Output of a DFT surrogate (not calculations)

With ML-r2SCAN meta-GGA, we obtain for a-W29Ge31Te40 (remark: a learned potential made the glass) a DC dielectric constant of 20.